Estimated by a model fitted to DFT

3C-SiC, nearest-neighbour pair of Ti at a site normally held by Si and an interstitial F atom by surrogate HSE06 (remark: shallow levels aren't counted) → +1/-1 level, VBM-referenced 0.99 eV
bulk hexagonal BN, Mg_B-Sb_B complex by surrogate HSE06 (remark: shallow levels aren't counted) → energy of the +1/0 transition below the conduction band bottom 2.4 eV
monoclinic ZrO2, In occupying one Zr site next to one F atom in place of a host O atom by ML-estimated HSE06 (remark: shallow levels aren't counted) → transition level below conduction band (+1/0) 4.87 eV
bixbyite In2O3, Ag_In-Ti_In pair by surrogate HSE06 (remark: shallow levels aren't counted) → E(+2/+1) − E_VBM 0.22 eV
zinc-blende ZnS (F-43m), C on S's site next to Ge on Zn's site by ML-HSE06 → E_B (neutral) 3.58 eV
InGaZnO4 (P2/m), Lu occupying one Ga site directly beside substitutional Ti on the Zn site, an ordered alloy by surrogate HSE06 → energy gain upon Lu_Ga(0) + Ti_Zn(+2) → Lu_Ga–Ti_Zn(+2) 0.13 eV
2H-AlN, La on Al's site next to interstitial H by surrogate HSE06 → binding energy (positive if they attract) (La_Al(0) + H_i(-1) → La_Al–H_i(-1)) 0.34 eV
β-Ga2O3, interstitial Cl next to interstitial Ni by surrogate HSE06 → binding energy (positive if they attract) (Cl_i(+1) + Ni_i(+1) → Cl_i–Ni_i(+2)) 0.01 eV
monoclinic HfO2, complex of a Be_i interstitial and interstitial carbon by ML-estimated HSE06 → neutral binding energy 3.99 eV
rutile SnO2, Ba interstitial with charge +2 by ML-r2SCAN → migration enthalpy 1.34 eV
θ-Al2O3, Ga replacing an Al atom paired with an extra, interstitial Ni atom by ML-predicted HSE06 → equilibrium binding energy at the conduction band's bottom 0.24 eV
wurtzite GaN, 1NN complex of substitutional Ca on the Ga site with the Na_Ga substitutional defect by surrogate HSE06 → binding energy evaluated at the valence band's top 0.98 eV
zincite (ZnO), P substituting for O in the first coordination shell of one Mg atom in place of a host Zn atom by estimated HSE06 (remark: shallow levels aren't counted) → transition level above valence band (0/-1) 1.59 eV
ZrSiO4 (I41/amd), nearest-neighbour pair of substitutional Na on the Si site and one Al atom in place of a host Zr atom by estimated HSE06 (remark: shallow levels aren't counted) → position of the 0/-1 level above the VBM 1.49 eV
alpha-quartz SiO2 (P3221), vacancy of O next to interstitial Cr by estimated HSE06 (remark: shallow levels aren't counted) → +2/+1 level relative to the VBM 2.64 eV
Ge-I, nearest-neighbor pair of an extra, interstitial Fe atom and O replacing a Ge atom by ML-HSE06 → association energy for O_Ge(0) + Fe_i(0) → O_Ge–Fe_i(0) 1.3 eV
diamond cubic Si (Fd-3m), interstitial Co and a single Cr interstitial on neighbouring sites by ML-estimated HSE06 → binding energy at E_F = mid-gap 0.06 eV
sphalerite ZnSe, B on Zn's site next to interstitial Na by surrogate HSE06 (remark: shallow levels aren't counted) → transition level above valence band (+2/0) 1.92 eV
BAs (F-43m), interstitial Cu diffusion, zinc-blende, charge 0 by estimated r2SCAN → migration barrier 1.07 eV
CuAu-type InGaAs2, Be_Ga-Ca_Ga complex, an ordered alloy by estimated HSE06 → E_B (neutral) 0.14 eV
TiO2 (P42/mnm), +3 state of interstitially diffusing Fe, rutile by ML-predicted r2SCAN → kinetic barrier to long-range diffusion 1.25 eV
C (Fd-3m), Li migration by the vacancy mechanism, diamond-cubic, on C's site, paired with a vacancy of C, charge +1 by surrogate HSE06 → rate-limiting migration barrier 6.85 eV
LaAlO3 (R-3c), interstitial Mn diffusion, rhombohedral, charge +2 by estimated HSE06 → rate-limiting migration barrier 1.4 eV
zinc-blende GaAs (F-43m), C on the As sublattice as a nearest neighbour of an interstitial N atom by ML-estimated HSE06 → energy lowering upon pairing, C_As(-1) + N_i(+1) → C_As–N_i(0) 1.22 eV